These calculated values have been blurred a little, so none is exact.

The value we adopt for the approximate r²SCAN (Ansatz, unrelaxed) ΔE_seg (bulk reference) of the As-on-Si defect in atomic layer 2 (site 1, next to 4 Si atoms) of the Si/amorphous Ti0.33Si0.67 junction, sample 1 is about -0.61 eV.
System: C-doped a-Ti0.62(Si,Ge)0.38/Si0.5Ge0.5 contact sample 1 (dopant on Si site 2, plane 4, coordination: 2 Ge + 2 Si); functional: approximate r²SCAN (VASP, relaxed); ΔE_seg (bulk reference): about -0.02 eV.
If you need the ΔE_seg (bulk reference) for Ga-doped a-Ti0.50(Si,Ge)0.50/Si0.5Ge0.5 contact sample 14 (dopant on Si site 1, plane 4, coordination: 2 Ge + 2 Si), approximate r²SCAN (VASP, relaxed, force limit: 0.01) gives about -0.30 eV.
At the approximate HSE06 + spin-orbit coupling level, the ΔE_seg (bulk reference) for sample 2 of silicon contacted by amorphous Y0.33Si0.67 with the Si atom at site 3 of plane 1 (adjacent to 2 Y and 3 Si) replaced by C is about -0.4 eV.
Applied to the Ga-doped a-Ti0.50(Si,Ge)0.50/Si0.5Ge0.5 contact (wide-cell sample 3, dopant on Ge site 5 in plane 5, with 3 Ge and 1 Si neighbors), approximate HSE06 + spin-orbit coupling gives the ΔE_seg (bulk reference) as about -0.5 eV.
Approximate r²SCAN (VASP, unrelaxed, spin orbit: False) ΔE_seg (bulk reference) for the In-doped a-Ti0.50Si0.50/Si contact (wide sample 5, dopant on Si site 1 in the film, next to 3 Ti + 3 Si): about -0.83 eV.
What does approximate r²SCAN (VASP, relaxed, spin orbit: False) give for the ΔE_seg (bulk reference) of the In-on-Si defect in atomic layer 3 (site 3, next to 4 Si atoms) of the Si/amorphous Ni0.50Si0.50 junction, sample 3? -0.4 eV.
We report the approximate r²SCAN (VASP, relaxed) ΔE_seg (bulk reference) for Se for Si in plane 3 (site 3, with 4 Si as neighbours) at a contact of amorphous Co0.50Si0.50 on Si, sample 2 as -0.89 eV.
Our approximate r²SCAN (VASP, relaxed) estimate of the ΔE_seg (bulk reference) for the As-doped a-Ti0.50Si0.50/Si contact (wide sample 5, dopant on Si site 11 in the film, next to 4 Ti + 3 Si) is about -0.2 eV.
Estimated ΔE_seg (bulk reference) for Ga-doped a-Ti0.33(Si,Ge)0.67/Si0.5Ge0.5 contact sample 2 (dopant on Si site 1, plane 1, coordination: 2 Ge + 2 Si) (approximate r²SCAN (Ansatz, unrelaxed)): about -0.14 eV.
The approximate r²SCAN (Ansatz, unrelaxed, k points: 2) ΔE_seg (bulk reference) for the B-on-Si defect in atomic layer 3 (site 2, next to 4 Si atoms) of the Si/amorphous Ti0.50Si0.50 junction, sample 26 is -1.1 eV.
Using approximate r²SCAN (VASP, relaxed, cells: 2), we find that the ΔE_seg (bulk reference) for Ga-doped a-Ti0.50(Si,Ge)0.50/Si0.5Ge0.5 contact sample 3 (dopant on Si site 1, plane 3, coordination: 2 Ge + 2 Si) is -0.34 eV.
The predicted ΔE_seg (bulk reference) for As for Si in plane 4 (site 1, with 4 Si as neighbours) at a contact of amorphous Ti0.50Si0.50 on Si, sample 6, using approximate r²SCAN (VASP, unrelaxed), is about -0.09 eV.
For a system consisting of As for Si in plane 4 (site 4, with 4 Si as neighbours) at a contact of amorphous Ti0.50Si0.50 on Si, sample 14, the approximate HSE06 (VASP, unrelaxed) ΔE_seg (bulk reference) is -0.38 eV.
Using approximate HSE06 + spin-orbit coupling, we find that the ΔE_seg (bulk reference) for sample 1 of silicon contacted by amorphous Co0.50Si0.50 with the Si atom at site 4 of plane 2 (adjacent to 2 Co and 3 Si) replaced by In is about -1.30 eV.
With approximate r²SCAN (VASP, relaxed, k points: 4), the ΔE_seg (bulk reference) for the As-on-Si defect in atomic layer 2 (site 1, next to 4 Si atoms) of the Si/amorphous Ti0.50Si0.50 junction, sample 14 is -0.66 eV.
